Estimated by a model fitted to DFT

Formula & Method & Remark & Ideal work of separation (W_sep) [J m⁻²] \\
\hline
cubic SrTl(110)/trigonal Pr2O2Se(0001) & ML-r²SCAN+rVV10 & this method failed a lab check: work of separation & 0.8 \\